# Learned estimates of DFT results

We ran ML-r²SCAN on largely disordered Ca3Ba on amorphous HfO2 (remark: a learned potential made the glass; this method failed a lab check) and found that its effective work function is 3.2 eV. We ran ML-r²SCAN on a Cr3Rh electrode on HfSiO4 (remark: a learned potential made the glass; this method failed a lab check) and found that its effective work function is 4.4 eV. We ran ML-r²SCAN on a Hf3Ga electrode on HfO2 (remark: a learned potential made the glass; this method failed a lab check) and found that its effective work function is 3.5 eV. When a Ga3Y electrode on Al2O3, interfacial oxygen 2 nm⁻² is calculated with ML-r²SCAN (remark: a learned potential made the glass; this method failed a lab check), the effective work function is 3.8 eV. We ran ML-r²SCAN on a CdZr electrode on ZrO2 (remark: a learned potential made the glass; this method failed a lab check) and found that its effective work function is 3.7 eV. When a largely disordered Tc3Sr electrode on HfO2 is calculated with ML-r²SCAN (remark: a learned potential made the glass; this method failed a lab check), the effective work function is 3.4 eV. When a crystalline CuNb electrode on ZrO2 is calculated with ML-r²SCAN (remark: a learned potential made the glass; this method failed a lab check), the effective work function is 3.8 eV. When a Sb3Co electrode on HfSiO4 is calculated with ML-r²SCAN (remark: a learned potential made the glass; this method failed a lab check), the effective work function is 4.8 eV.